Estimates for ideal, clean interfaces

According to estimated r2SCAN+rVV10, a monoclinic Ta₂Te₃(20-1)/face-centered cubic nickel(100) junction has a work of interfacial separation of 1.5 J m-2.
According to estimated r2SCAN+rVV10, a hexagonal beryllium(0001)/rhombohedral Ca₂AsI(10-14) junction (remark: this method failed a lab check: work of separation) has a work of interfacial separation of 0.9 J m-2.
According to estimated r2SCAN+rVV10, P21/m TaS3(10-1) on I4/mmm ZrH2(101) has a work of interfacial separation of 1.1 J m-2.
At the estimated r2SCAN+rVV10 level, a rhombohedral PdCoO₂(01-15)/silica(001) (I-42d) junction (remark: this method failed a lab check: work of separation) shows a work of interfacial separation of 1.9 J m-2.
According to estimated r2SCAN+rVV10, a CrB-type tantalum monoboride (010)/hexagonal Ti₂GaC(0001) junction has a work of interfacial separation of 5.4 J m-2.
At the estimated r2SCAN+rVV10 level, I4/mmm Pt2Si(112) on Pnma Cr3C2(101) shows a work of interfacial separation of 3.5 J m-2.
At the estimated r2SCAN+rVV10 level, an α2-Ti₃Al(10-10)/orthorhombic iridium monosilicide (011) junction shows a work of interfacial separation of 4.2 J m-2.
According to estimated r2SCAN+rVV10, a tetragonal TaMoN(001)/orthorhombic copper germanium telluride (101) junction has a work of interfacial separation of 1.2 J m-2.
At the estimated r2SCAN+rVV10 level, an orthorhombic cobalt digermanide (110)/cubic cobalt aluminide (110) junction shows a work of interfacial separation of 3.4 J m-2.
According to estimated r2SCAN+rVV10, a trigonal silica(10-10)/wurtzite-derived Zn₂PN₃(100) junction has a work of interfacial separation of 2.3 J m-2.
According to estimated r2SCAN+rVV10, Im-3m Ta(110) on Pnma Ca3SiO(100) (remark: this method failed a lab check: work of separation) has a work of interfacial separation of 1.2 J m-2.
At the estimated r2SCAN+rVV10 level, a delafossite PtCoO₂(0001)/δ-UO₃(100) junction (remark: this method failed a lab check: work of separation) shows a work of interfacial separation of 2 J m-2.
According to estimated r2SCAN+rVV10, a monoclinic indium tantalate (010)/tetragonal hafnium oxide (001) junction has a work of interfacial separation of 2.7 J m-2.
According to estimated r2SCAN+rVV10, P42/mnm IrO2(100) on Pmmn TaNi3(010) has a work of interfacial separation of 4.5 J m-2.
According to estimated r2SCAN+rVV10, a rhombohedral RbLuSe₂(0001)/cubic strontium fluoride (111) junction has a work of interfacial separation of 0.2 J m-2.
According to estimated r2SCAN+rVV10, a rhombohedral thallium bismuth sulfide (10-14)/cubic cadmium selenide (110) junction has a work of interfacial separation of 0.6 J m-2.
According to estimated r2SCAN+rVV10, a Cu₃Au(111)/rhombohedral perovskite-structured lanthanum aluminate (10−14) stack (remark: this method failed a lab check: a work of adhesion's change between two substrates) has a work of separation (WoS) of 1.1 J m-2.
At the estimated r2SCAN+rVV10 level, a rhombohedral zirconium dichloride (0001)/cubic potassium magnesium fluoride (100) junction shows a work of interfacial separation of 0.2 J m-2.
At the estimated r2SCAN+rVV10 level, a cubic LuMg(110)/cubic SnF₃(110) junction (remark: this method failed a lab check: work of separation) shows a work of interfacial separation of 3.5 J m-2.
At the estimated r2SCAN+rVV10 level, a cubic aluminum antimonide (110)/orthorhombic palladium diselenide (001) junction shows a work of interfacial separation of 0.3 J m-2.
At the estimated r2SCAN+rVV10 level, Pnma IrSi(101) on I-42d CuGaSe2(101) (remark: this method failed a lab check: work of separation) shows a work of interfacial separation of 1.3 J m-2.
At the estimated r2SCAN+rVV10 level, a fcc palladium(100)/perovskite yttrium scandate (100) junction (remark: this method failed a lab check: work of separation) shows a work of interfacial separation of 1.7 J m-2.
At the estimated r2SCAN+rVV10 level, a cubic Ba₃SnO(100)/hexagonal lithium peroxide (0001) junction (remark: this method failed a lab check: work of separation) shows a work of interfacial separation of 1.6 J m-2.
At the estimated r2SCAN+rVV10 level, a cubic scandium antimonide (100)/trigonal magnesium iodide (0001) junction (remark: this method failed a lab check: work of separation) shows a work of interfacial separation of 0.2 J m-2.